Surrogate-model predictions

Hf$_{5}$Ge$_{3}$(0001) (P6$_{3}$/mcm) on top of CoAl(111) (Pm-3m) was studied in ML-r2SCAN+rVV10, where its work of separation equals 4.57 J m-2.